Estimated by a model fitted to DFT

Compound; Theory; Remark; Work of separation [J/m²]
I4/mmm NbGa3(001) on C2/m Nb6C5(021); surrogate r2SCAN+rVV10; -; 3.26
Fdd2 Y3Ge5(010) on P4/mmm TiAl(001); surrogate r2SCAN+rVV10; -; 3.17
Pnma Sb2Se3(100) on Fm-3m NaCl(110); surrogate r2SCAN+rVV10; -; 0.24
Pm-3m ZrRh3(100) on Pm-3m NbIr3(111); surrogate r2SCAN+rVV10; -; 4.78
cubic YbHg(110)/perovskite YCrO3(110) junction; surrogate r2SCAN+rVV10; this method failed a lab check: work of separation; 1.96
I4/mmm In(110) on I-42m V3S(100); surrogate r2SCAN+rVV10; -; 2.23
MAX-phase Ti2GaN(0001)/tetragonal BiOI(001) junction; surrogate r2SCAN+rVV10; this method failed a lab check: work of separation; 1.02
cubic Cu3Au(100)/cubic ScSe(100) junction; surrogate r2SCAN+rVV10; -; 1.64
cubic Fe3O4(100)/body-centered tetragonal In(001) junction; surrogate r2SCAN+rVV10; -; 0.89
hexagonal Zr5Al3C(10-10)/hexagonal Hf5Ge3(10-10) junction; surrogate r2SCAN+rVV10; -; 4.23
bcc Li(110)/cubic YSe(100) junction; surrogate r2SCAN+rVV10; -; 0.71
hexagonal PbI2(0001)/cubic SrTiO3(110) junction; surrogate r2SCAN+rVV10; -; 0.27
hexagonal Ti2AlC(0001)/hcp Er(10-10) junction; surrogate r2SCAN+rVV10; -; 3.01
hexagonal InN(0001)A/rhombohedral KPrO2(0001) junction; surrogate r2SCAN+rVV10; -; 0.93
Pm-3m YbIn(100) on Fm-3m ScS(100); surrogate r2SCAN+rVV10; -; 1.39
P63/mmc Sr(0001) on Fddd TiSi2(111); surrogate r2SCAN+rVV10; -; 1.88
monoclinic NdS2(100)/orthorhombic BaTiO3(100) junction; surrogate r2SCAN+rVV10; -; 1.71
hexagonal Hf5Si3(10-10)/cubic MgPd(110) junction; surrogate r2SCAN+rVV10; -; 3.22
Pbcn Mo2C(010) on I-42d CuInSe2(101); surrogate r2SCAN+rVV10; this method failed a lab check: work of separation; 2.38
cubic LaRu2(111)/cubic TiIr3(111) junction; surrogate r2SCAN+rVV10; -; 3.79
fcc Pt(110)/trigonal Pd3P2S8(0001) junction; surrogate r2SCAN+rVV10; this method failed a lab check: work of separation; 1.05
hexagonal Zr(0001)/monoclinic CoGe(110) junction; surrogate r2SCAN+rVV10; -; 4.15
fcc Ni(111)/hexagonal Na3P(10-10) junction; surrogate r2SCAN+rVV10; this method failed a lab check: work of separation; 1.32
Cmcm YSi(010) on I4/mmm ZrH2(101); surrogate r2SCAN+rVV10; -; 1.54
Pbam Y4C5(110) on P4/mbm Nb3B2(111); surrogate r2SCAN+rVV10; -; 3.33
cubic TbHg(111)/orthorhombic Pd2B(010) junction; surrogate r2SCAN+rVV10; -; 3.07
hexagonal Cd(0001)/η′-Cu6Sn5(001) junction; surrogate r2SCAN+rVV10; -; 1.4
R-3c Al2O3(01-12) on P3121 BeF2(10-10); surrogate r2SCAN+rVV10; -; 2.43
cubic Yb(100)/cubic AlAs(100) junction; surrogate r2SCAN+rVV10; this method failed a lab check: work of separation; 1.79
Co(0001) bonded to Ti-terminated Ti5Si3(10−11); surrogate r2SCAN+rVV10; this method has passed no lab check, and failed one on pairs that react; 4.05
tetragonal Nb4O5(201)/hexagonal La(0001) junction; surrogate r2SCAN+rVV10; -; 2.18
I41/amd Mo2N(101) on Fm-3m Al(111); surrogate r2SCAN+rVV10; -; 4.64